# Values estimated by a neural network for known or invented materials

Cu3O13Ru3Sr2Y [Cmmm, #65] / ML-r²SCAN / shear modulus G: 81 GPa
IrRhSb2Ti2 [Pm, #6] / ML-r²SCAN / shear modulus G: 64 GPa